Machine-learning estimates for real and hypothetical materials:

[ML-r²SCAN] crystalline Ir3Ga deposited on a-ZrO2, interfacial oxygen 4.5 nm⁻² (remark: a learned potential made the glass): unrelaxed work of separation = 2.2 J m-2
[ML-HSE06 + spin-orbit coupling] AlGaSb (Al content 12.5%)/AlGaSb (Al content 93.75%) interface on GaSb(001) (remark: this method failed a lab check): valence band discontinuity ΔEv (positive if higher in Al0.125Ga0.875Sb) = 0.4 eV
[ML-HSE06 + spin-orbit coupling] In0.375Ga0.625As0.0625Sb0.9375/In0.375Al0.625As0.625Sb0.375 interface on GaSb(001) (remark: this method failed a lab check): conduction band discontinuity ΔEc (positive if higher in In0.375Al0.625As0.625Sb0.375) = 0.2 eV
[ML-r²SCAN] ZrVB3(001) surface in Pm, No. 6: work function Φ = 3.6 eV
[ML-HSE06 + spin-orbit coupling] InSb/In0.8125Al0.1875Sb on InAs(110) (remark: this method failed a lab check): valence band discontinuity ΔEv (positive if higher in InSb) = 0.1 eV
[an ML model of the study of adsorption in HSE06 (starting from r2SCAN's structures)] Cu3Bi5TeS4(20-1) surface in C2, No. 5: S adsorption energy (HSE06) = 0.1 eV
[ML-r²SCAN] ScZnAl in Immm, No. 71: predicted Eg = 0.0 eV
[ML-r2SCAN+rVV10 with HSE06 band edges] Ir(110) on a HgCdTe2(100) [zincblende (110)] substrate (remark: this method failed a lab check): φBn = -0.4 eV
[ML-r2SCAN, quasi-harmonic to first order] Zr3C2H in P-3m1, No. 164: average linear CTE at 300 K (r2SCAN) = 6 ppm/°C
[ML-r²SCAN] P21/c clinopyroxene LiScSi2O6: predicted Eg = 5.7 eV
[ML-HSE06] BaTiN2 in P4/nmm, No. 129: electronic contribution to the dielectric constant = 6.8
[ML-r²SCAN] Ga2SiPo in I-42d: modulus of rigidity = 34 GPa
[ML-r2SCAN with HSE06 band edges] Rh2Ge contact on O-terminated diamond(110) (remark: this method failed a lab check): φBn = 3.5 eV
[ML-r²SCAN] CaGa2O4(010) surface in P21/m, No. 11: valence band maximum below the vacuum level = 5.6 eV
[ML-r²SCAN] TaGa2 in Cmcm, (010) surface: CO adsorption energy using the regularized-restored SCAN (r²SCAN) functional = -1.4 eV
[ML-r²SCAN] Ti5Zn4 in P63/mcm, No. 193, pair of Zn_Ti and Ti_Zn antisite defects, charge: 0: swap energy ΔE_swap for two nearby atoms = 0.9 eV
[ML-r²SCAN] Mg6AlZn5Ir in R-3m: bulk modulus B = 72 GPa
[ML-HSE06 + spin-orbit coupling] InAlAs (In content 62.5%)/In0.3125Ga0.6875As0.3125Sb0.6875 interface on AlAs0.25Sb0.75(001) (remark: this method failed a lab check): valence band discontinuity ΔEv (positive if higher in In0.625Al0.375As) = -0.7 eV
[ML-r2SCAN+rVV10] amorphous Ta39Si12Te38Se11 (remark: a learned potential made the glass): Young's modulus E = 49 GPa
[ML-r²SCAN] amorphous Al–La–O–N (36.1 at.% Al, 12.7 at.% La, 7.2 at.% O and 44 at.% N) (remark: a learned potential made the glass): zero-frequency dielectric constant = 16
[ML-r2SCAN+rVV10 with HSE06 band edges] Bi2Te3 monolayer supported on Ca2N (remark: this method failed a lab check): φBn = -0.8 eV
[ML-HSE06] BeSiN2 in Pna21, No. 33, aluminum substitutional on beryllium (remark: further charges may be stable): trap level Et − Ev (+1/0) = 5.9 eV
[ML-r²SCAN] Y2O in Pnma, No. 62: predicted Eg = 0.0 eV
[ML-r²SCAN] Y16ScIn3Ir3Ru3 in P3m1, No. 156: modulus of rigidity = 29 GPa